| compound | symmetry | case | functional | electron work function [eV] |
|---|---|---|---|---|
| MnPdSi2 | P21 | (10-1) surface | ML-r2SCAN | 4.77 |
| GdPdSb2 | P4/nmm | (001) surface | ML-r2SCAN | 4.75 |